Rough figures, taken from calculations and perturbed at random.

Result for a CaI2/SnS2 van der Waals heterostructure, approximate r²SCAN+rVV10 with HSE06 band edges level, band offset CBM(CaI2) − CBM(SnS2): about 2.67 eV.
Evaluating the band offset CBM(WTeS) − CBM(Mo0.5W0.5Te2) for a WTeS/W0.5Mo0.5Te2 van der Waals heterostructure with approximate r²SCAN+rVV10 with HSE06 band edges gives about -0.78 eV.
In the case of GeH on PbI2, the band offset CBM(GeH) − CBM(PbI2) from approximate r²SCAN+rVV10 with HSE06 band edges is 1.26 eV.
Turning to a PtS2/WSe2 van der Waals heterostructure, the approximate r²SCAN+rVV10 with HSE06 band edges band offset CBM(PtS2) − CBM(WSe2) amounts to about -0.6 eV.
When a WTeSe/WTe2 van der Waals heterostructure is treated with approximate r²SCAN+rVV10 with HSE06 band edges, the band offset CBM(WTeSe) − CBM(WTe2) is -0.5 eV.
The approximate r²SCAN+rVV10 with HSE06 band edges number for the band offset CBM(WSeS) − CBM(PtS2) of a WSeS/PtS2 van der Waals heterostructure is 0.34 eV.
Next is a MoSeS/W0.25Mo0.75S2 van der Waals heterostructure, where approximate r²SCAN+rVV10 with HSE06 band edges puts the band offset CBM(MoSeS) − CBM(Mo0.75W0.25S2) at 0.01 eV.
Here the band offset CBM(SnSb2Te4) − CBM(Bi2Te2S) for a SnSb2Te4/Bi2Te2S van der Waals heterostructure (remark: unreliable, as it has next to no gap) is given by approximate r²SCAN+rVV10 with HSE06 band edges as about 0.7 eV.
